Approximate values from a learned model for known or invented materials.

Calculations on monolayer HfSe2 on In(001) with ML-r²SCAN+rVV10 with HSE06 band edges (remark: this method failed a lab check) yield an n-type SBH of 0.21 eV.

With ML-r²SCAN+rVV10, we obtain for the (310) surface of Cd2BeSe2S in Cmc21 (from the bulk band edges) an ionization potential of 6.16 eV.

Calculations on a SrMg2Sb2(0001)/rhombohedral indium monoselenide (0001) stack with ML-r²SCAN+rVV10 with HSE06 band edges yield a hole barrier from the film into the substrate of 1.51 eV.

Calculations on Co3PdO6 in I4/m with ML-hybrid DFT (HSE06) yield a predicted bandgap energy of 1.57 eV.